{"compound": "gallium arsenide/GaAsSb (Sb fraction 0.0625) on a (001) GaAs substrate", "method": "ML-HSE06 with spin–orbit coupling", "remark": "this method failed a lab check", "valence band offset of the first layer with respect to the second layer [eV]": -0.12}
{"compound": "AlAs0.625Sb0.375/In0.25Al0.375Ga0.375Sb on InP(110)", "method": "ML-HSE06 with spin–orbit coupling", "remark": "this method failed a lab check", "valence band offset of the first layer with respect to the second layer [eV]": -0.95}
{"compound": "Hg0.5Zn0.5S/GaAs0.4375P0.4375Sb0.125 on InP(001)", "method": "ML-HSE06 with spin–orbit coupling", "remark": "this method failed a lab check", "valence band offset of the first layer with respect to the second layer [eV]": -0.94}
{"compound": "Al0.3125Ga0.6875N/Mg0.375Cd0.125Zn0.5O on AlN(0001)", "method": "ML-HSE06 with spin–orbit coupling", "remark": "this method failed a lab check", "valence band offset of the first layer with respect to the second layer [eV]": -0.06}
{"compound": "AlGaN (Al fraction 0.4375)/In₀.₁₈₇₅Al₀.₄₃₇₅Ga₀.₃₇₅N on a (0001) GaN substrate", "method": "ML-HSE06 with spin–orbit coupling", "remark": "this method failed a lab check", "valence band offset of the first layer with respect to the second layer [eV]": -0.21}
{"compound": "In0.4375Al0.5625As0.75Sb0.25/Al0.625Ga0.375As0.375Sb0.625 on In0.375Al0.625As(001)", "method": "ML-HSE06 with spin–orbit coupling", "remark": "this method failed a lab check", "valence band offset of the first layer with respect to the second layer [eV]": -0.24}
{"compound": "InAlP (In fraction 0.5)/GaAsP (P fraction 0.375) on a (001) GaAs substrate", "method": "ML-HSE06 with spin–orbit coupling", "remark": "this method failed a lab check", "valence band offset of the first layer with respect to the second layer [eV]": -0.66}
{"compound": "In0.875Al0.125P0.25Sb0.75/In0.375Al0.625As0.5Sb0.5 on In0.375Al0.625As(001)", "method": "ML-HSE06 with spin–orbit coupling", "remark": "this method failed a lab check", "valence band offset of the first layer with respect to the second layer [eV]": 0.56}
{"compound": "In₀.₆₈₇₅Al₀.₃₁₂₅As₀.₅P₀.₅/gallium antimonide on a (001) GaSb substrate", "method": "ML-HSE06 with spin–orbit coupling", "remark": "this method failed a lab check", "valence band offset of the first layer with respect to the second layer [eV]": -0.73}
{"compound": "In₀.₆₈₇₅Al₀.₃₁₂₅As₀.₆₈₇₅P₀.₃₁₂₅/InAlAs (In fraction 0.5) on a (110) InP substrate", "method": "ML-HSE06 with spin–orbit coupling", "remark": "this method failed a lab check", "valence band offset of the first layer with respect to the second layer [eV]": 0.01}
{"compound": "GaAsSb (Sb fraction 0.1875)/In₀.₇₅Al₀.₂₅As₀.₀₆₂₅P₀.₉₃₇₅ on a (001) GaAs substrate", "method": "ML-HSE06 with spin–orbit coupling", "remark": "this method failed a lab check", "valence band offset of the first layer with respect to the second layer [eV]": 0.75}
{"compound": "GaAs0.6875P0.3125/ZnSe0.6875Te0.3125 on Ge(110)", "method": "ML-HSE06 with spin–orbit coupling", "remark": "this method failed a lab check", "valence band offset of the first layer with respect to the second layer [eV]": 0.27}